Mg7In2Ga (P3m1) / ML-r²SCAN / K0: 43.2 GPa
CaBa2Zn6 (No. 191) / ML-r²SCAN / K0: 35.7 GPa
Ni3ZnSi5 (No. 15) / ML-r²SCAN / K0: 163 GPa
RbV4O10F (C2/c) / ML-r²SCAN / K0: 36.5 GPa
AuLu2 (No. 225) / ML-PBEsol / K0: 79 GPa
LiCaB10 (No. 65) / ML-r²SCAN / K0: 154 GPa
PrHfF7 (No. 14) / ML-r²SCAN / K0: 54 GPa
NaMgTiSbO6 (No. 148) / ML-r²SCAN / K0: 82 GPa
Ti2Nb6RuRh (P1) / ML-PBEsol / K0: 195 GPa
Cu3InAl4 (P-4m2) / ML-r²SCAN / K0: 103 GPa
Hf7In3N2 (Cmmm) / ML-r²SCAN / K0: 139 GPa
Cd8Zn23CoTe32 (No. 111) / ML-r²SCAN / K0: 46.3 GPa